Estimates for ideal, clean interfaces

CuPd(110) on Sr-ended SrHfO3(010) (orthorhombic perovskite structure)
functional: ML-r2SCAN+rVV10
remark: this method failed a lab check: a work of adhesion's change between two substrates
work of separation W_sep: 1.14 J/m^2

NaHoS2(10-14) (R-3m) on top of MgSiN2(010) (Pna2_1)
functional: ML-r2SCAN+rVV10
work of separation W_sep: 0.84 J/m^2

Ru(10-10) (P6_3/mmc) on top of MgO2H2(0001) (P-3m1)
functional: ML-r2SCAN+rVV10
remark: this method failed a lab check: work of separation
work of separation W_sep: 0.55 J/m^2

P21/m ZrTe3(001) on Pnma Nb2C(100)
functional: ML-r2SCAN+rVV10
work of separation W_sep: 2.2 J/m^2